Rough figures, taken from calculations and perturbed at random

alpha-quartz SiO2 (space group P3221), C on O's site next to Ge on Si's site by approximate DFT-HSE06 (remark: C_O–Ge_Si(+3) can rearrange into a lower defect; C_O–Ge_Si(+3) has rearranged away from the named sites; C_O–Ge_Si(+3) may not be converged; C_O–Ge_Si can rearrange into a lower defect; the host may rearrange around C_O–Ge_Si(+3)) -> E_bind (> 0 is attractive) for C_O•• + Ge_Si× + h⁺ ⇌ (C_O–Ge_Si)••• 2.18 eV